Values estimated by a neural network for materials that may not exist (not first-principles results).

Calculations on K3CrS3 in C2/m, No. 12 (carriers: electrons) with ML-HSE06 with spin-orbit coupling where it matters yield a me* of 4 m_0.